Within ML-r2SCAN+rVV10, a-SiAlCaON (30.2 at.% Si, 6.8 at.% Al, 3.2 at.% Ca, 31.7 at.% O and 28.1 at.% N) (remark: a learned potential made the glass) is found to have a Young's modulus of elasticity of 151 GPa.
amorphous Ti69Nb31 oxide was studied in ML-r2SCAN+rVV10 (remark: a learned potential made the glass), where its Young's modulus of elasticity equals 104 GPa.